# Output of a DFT surrogate for possibly hypothetical materials

Formula	Functional	Remark	Static dielectric constant
amorphous Si46As13Se34S7	ML-r²SCAN	a learned potential made the glass	8.6
amorphous Si52B35Zn13 oxide	ML-r²SCAN	a learned potential made the glass	4.43
a-In–Si–Ga–Al–O (18.7 at.% In, 13.1 at.% Si, 3.7 at.% Ga, 1.9 at.% Al and 62.6 at.% O)	ML-r²SCAN	a learned potential made the glass	10.4
amorphous Ta46La39Nb15 oxide	ML-r²SCAN	a learned potential made the glass	20.7
amorphous Sn44Te44Zn12 oxide	ML-r²SCAN	a learned potential made the glass	15.9
a-Si–Al–Y–O–N (23.6 at.% Si, 9.2 at.% Al, 7.2 at.% Y, 36.6 at.% O and 23.4 at.% N)	ML-r²SCAN	a learned potential made the glass	9.5
a-Pb–Mg–Sn–O (26.9 at.% Pb, 14.6 at.% Mg, 5.7 at.% Sn and 52.8 at.% O)	ML-r²SCAN	a learned potential made the glass	16.9
amorphous Fe51Hf33Sc16 oxynitride with 49% N	ML-r²SCAN	a learned potential made the glass	21.5
amorphous Sb25Ga31Se44	ML-r²SCAN	a learned potential made the glass	19.3
a-Al–Si–La–O–N (21 at.% Al, 15.8 at.% Si, 2.8 at.% La, 46.5 at.% O and 13.9 at.% N)	ML-r²SCAN	a learned potential made the glass	8.9
amorphous Hf66B34 oxide	ML-r²SCAN	a learned potential made the glass	13.7
amorphous Nb48Zr40Y12 oxide	ML-r²SCAN	a learned potential made the glass	23.0
a-Zr–Al–O (22.1 at.% Zr, 13.5 at.% Al and 64.4 at.% O)	ML-r²SCAN	a learned potential made the glass	18.2
amorphous Y46Sr44Nb10 oxide	ML-r²SCAN	a learned potential made the glass	16.2
amorphous La52Hf21Sc14Zr13 oxide	ML-r²SCAN	a learned potential made the glass	23.7
a-Ti–Ba–O (25.4 at.% Ti, 11.9 at.% Ba and 62.7 at.% O)	ML-r²SCAN	a learned potential made the glass	20.0
a-SiN:H (50 at.% Si, 39 at.% N and 11 at.% H, density 2.881 g/cm³)	ML-r²SCAN	a learned potential made the glass	11.3
a-Al–Na–O (33.9 at.% Al, 10.1 at.% Na and 55.9 at.% O)	ML-r²SCAN	a learned potential made the glass	7.8
amorphous La45Si24Hf22Ti9 oxide	ML-r²SCAN	a learned potential made the glass	17.9
a-In–Al–Zn–Ca–O (26.5 at.% In, 7.9 at.% Al, 3.7 at.% Zn, 3.3 at.% Ca and 58.6 at.% O)	ML-r²SCAN	a learned potential made the glass	14.3
a-GaTeSe (atomic ratio Ga:Te:Se = 9:83:8)	ML-r²SCAN	a learned potential made the glass	33.0
amorphous Ir88Al12 oxynitride with 50% N	ML-r²SCAN	a learned potential made the glass	17.6
a-Hf–B–Si–O–N (21.8 at.% Hf, 9 at.% B, 8.2 at.% Si, 36 at.% O and 25 at.% N)	ML-r²SCAN	a learned potential made the glass	14.9
a-Hf–La–Ta–O (22.7 at.% Hf, 7.1 at.% La, 4.1 at.% Ta and 66.2 at.% O)	ML-r²SCAN	a learned potential made the glass	20.5
amorphous Ge33Si11S56	ML-r²SCAN	a learned potential made the glass	11.9
amorphous Zr68Ti32 oxide	ML-r²SCAN	a learned potential made the glass	25.5
a-Ta–Zr–Hf–O (15.7 at.% Ta, 11.7 at.% Zr, 3.4 at.% Hf and 69.3 at.% O)	ML-r²SCAN	a learned potential made the glass	20.5
a-Ge–Ga–Hf–O (17.5 at.% Ge, 10.2 at.% Ga, 7.4 at.% Hf and 65 at.% O)	ML-r²SCAN	a learned potential made the glass	10.4
a-ZrNH (atomic ratio Zr:N:H = 70:12:18, density 2.093 g/cm³)	ML-r²SCAN	a learned potential made the glass	16.9
a-Hf–Si–La–O (23 at.% Hf, 8.1 at.% Si, 2.7 at.% La and 66.2 at.% O)	ML-r²SCAN	a learned potential made the glass	14.9
a-Si–Zr–B–O–N (24.6 at.% Si, 8.6 at.% Zr, 2.5 at.% B, 52.7 at.% O and 11.6 at.% N)	ML-r²SCAN	a learned potential made the glass	7.32
a-Al–Ti–La–Zr–O (18.5 at.% Al, 7.2 at.% Ti, 7.5 at.% La, 4.5 at.% Zr and 62.3 at.% O)	ML-r²SCAN	a learned potential made the glass	16.7